formula; theory; remark; hole barrier [eV]
hexagonal Co(0001) deposited on BaCu4S3(010); ML-r2SCAN+rVV10 with HSE06 band edges; this method failed a lab check; 0.70
ThN(100) deposited on Na3P(10-10), coincidence cell 2; ML-r2SCAN+rVV10 with HSE06 band edges; this method failed a lab check; 1.60